Estimated by a model fitted to DFT

According to estimated HSE06, Au on Si's site next to interstitial Cl in diamond cubic Si (space group Fd-3m) has a fixed-charge binding energy for Au_Si(-1) + Cl_i(+1) → Au_Si–Cl_i(0) of 1.25 eV.